ML estimates for possibly hypothetical materials.

formula, space group, case, functional, remark, result
"fcc Cu(100) covered by B1 NaI(100), coincidence cell 2", -, -, ML-r²SCAN+rVV10, this method failed a lab check, work of separation W_sep 0.71 J/m2
BL TiBr2, -, -, ML-r²SCAN+rVV10, this method failed a lab check, ideal work of separation 0.201 J/m2
Fm-3m Rb2S(110) on R-3m BaGeF6(10-10), -, -, ML-r²SCAN+rVV10 with HSE06 band edges, -, VBO (film − the substrate) 5.86 eV
barium manganese zinc nitride Ba9Mn2Zn5N2, No. 6, (001) face, ML-r2SCAN, -, E_surf 0.36 J/m2
calcium silver bismuth selenide CaAgBiSe3, No. 11, -, ML-r²SCAN and r²SCAN+rVV10, -, ε∞ 9.6
La on InP(001), -, -, ML-r2SCAN, -, interfacial energy -3.84 J/m2
a-AlO0.91N0.39/4H-SiC stack, -, -, ML-r²SCAN with hybrid band edges, a learned potential made the glass; this method failed a lab check, conduction band discontinuity (insulator minus the semiconductor) 0.57 eV
a-La2O3/GaSb stack, -, -, "ML-r²SCAN with hybrid band edges, after melting in r²SCAN", this method failed a lab check, conduction band discontinuity (insulator minus the semiconductor) 2.25 eV